| compound | symmetry | case | theory | result |
|---|---|---|---|---|
| Sc2Po3As8S8 | Cmmm | at 300 K | ML-r2SCAN+rVV10 | percentage contribution of tunneling to thermal conductivity 9.0 |
| Li6AsI2Cl | I4/m | - | ML-r2SCAN shifted to the HSE06 gap | refractive index along the c axis at 589 nm 2.13 |
| CoGeSbO5 | Pbam | - | ML-r2SCAN+U | E(lowest non-FM order) − E(FM) -9 meV per magnetic atom |
| ZrPPt | Immm | - | ML-DFT-r2SCAN | Poisson's ratio ν 0.344 |